# Approximate values from a learned model (not calculations)

When a-B–Mg–Al–O (24.6 at.% B, 8.8 at.% Mg, 8.4 at.% Al and 58.2 at.% O) is calculated with ML-r²SCAN with HSE06's shift (remark: a learned potential made the glass; this method failed a lab check), the n(633 nm) is 1.555.

We ran ML-r²SCAN with HSE06's shift on a-Si–La–Zr–O (26.9 at.% Si, 6.5 at.% La, 1 at.% Zr and 65.6 at.% O) (remark: a learned potential made the glass; this method failed a lab check) and found that its n(633 nm) is 1.610.

We ran ML-r²SCAN with HSE06's shift on a-Te–Ta–O (16.7 at.% Te, 14.2 at.% Ta and 69 at.% O) (remark: a learned potential made the glass; this method failed a lab check) and found that its n(633 nm) is 2.139.

We ran ML-r²SCAN with HSE06's shift on amorphous Hf45Sn38Ga17 oxide (remark: a learned potential made the glass; this method failed a lab check) and found that its n(633 nm) is 2.038.

We ran ML-r²SCAN with HSE06's shift on amorphous Zn53La47 oxynitride with 41% N (remark: a learned potential made the glass; this method failed a lab check) and found that its n(633 nm) is 2.358.

We ran ML-r²SCAN with HSE06's shift on a-B–Li–P–O (23.9 at.% B, 12.8 at.% Li, 6 at.% P and 57.3 at.% O) (remark: a learned potential made the glass; this method failed a lab check) and found that its n(633 nm) is 1.525.

When amorphous Nb51Cu30Ta14Zr5 oxide is calculated with ML-r²SCAN with HSE06's shift (remark: a learned potential made the glass; this method failed a lab check), the n(633 nm) is 2.167.

When a-SiC0.163 (mass density 2.377 g cm⁻³) is calculated with ML-r²SCAN with HSE06's shift (remark: a learned potential made the glass; this method failed a lab check), the n(633 nm) is 4.02.

When a-Hf–Te–O–N (30.4 at.% Hf, 8.1 at.% Te, 30.8 at.% O and 30.8 at.% N) is calculated with ML-r²SCAN with HSE06's shift (remark: a learned potential made the glass; this method failed a lab check), the n(633 nm) is 2.491.

When a-Ca–Si–Hf–O (27.7 at.% Ca, 11.9 at.% Si, 3 at.% Hf and 57.4 at.% O) is calculated with ML-r²SCAN with HSE06's shift (remark: a learned potential made the glass; this method failed a lab check), the n(633 nm) is 1.742.

When a-Te–Al–Si–O (24.6 at.% Te, 8 at.% Al, 2.1 at.% Si and 65.3 at.% O) is calculated with ML-r²SCAN with HSE06's shift (remark: a learned potential made the glass; this method failed a lab check), the n(633 nm) is 2.010.

We ran ML-r²SCAN with HSE06's shift on a-Bi–Mg–Hf–O (34 at.% Bi, 4.5 at.% Mg, 2 at.% Hf and 59.5 at.% O) (remark: a learned potential made the glass; this method failed a lab check) and found that its n(633 nm) is 2.327.

We ran ML-r²SCAN with HSE06's shift on a-Si–Bi–Ge–O–N (20.7 at.% Si, 14.1 at.% Bi, 6.6 at.% Ge, 24 at.% O and 34.6 at.% N) (remark: a learned potential made the glass; this method failed a lab check) and found that its n(633 nm) is 2.199.

When a-Si–Ba–O (31.5 at.% Si, 2.7 at.% Ba and 65.8 at.% O) is calculated with ML-r²SCAN with HSE06's shift (remark: a learned potential made the glass; this method failed a lab check), the n(633 nm) is 1.499.

When a-Al–Li–Si–P–O (22.2 at.% Al, 9.1 at.% Li, 7.4 at.% Si, 2.5 at.% P and 58.8 at.% O) is calculated with ML-r²SCAN with HSE06's shift (remark: a learned potential made the glass; this method failed a lab check), the n(633 nm) is 1.588.

When a-Nb–Hf–Ti–O (16.8 at.% Nb, 9.2 at.% Hf, 4.6 at.% Ti and 69.5 at.% O) is calculated with ML-r²SCAN with HSE06's shift (remark: a learned potential made the glass; this method failed a lab check), the n(633 nm) is 2.170.